a-Al–Zn–O (34.4 at.% Al, 7 at.% Zn and 58.6 at.% O) | ML-r²SCAN+rVV10 (remark: a learned potential made the glass) | mass per unit volume 3.47 g/cm³
a-Al–Si–Ge–O (21.4 at.% Al, 10.3 at.% Si, 5.2 at.% Ge and 63.1 at.% O) | ML-r²SCAN+rVV10 (remark: a learned potential made the glass) | mass per unit volume 3.07 g/cm³